{"formula": "NiAs on SiGe(001)", "xc": "ML-r2SCAN", "energy per unit interface area [J/m^2]": 0.76}
{"formula": "HfC on Cd2SeTe(001)", "xc": "ML-r2SCAN", "energy per unit interface area [J/m^2]": 0.62}